ThOSe (P4/nmm), Y on Th's site by ML-r2SCAN with HSE06 band edges (remark: further charges may be stable) => charge-state transition level (0/1-) referenced to the VBM 0.0 eV
Ga2TeS2 (I4_1md), nitrogen atom occupying a sulfur lattice site (N_S) by ML-HSE (remark: further charges may be stable) => charge-state transition level (0/1-) referenced to the VBM 0.7 eV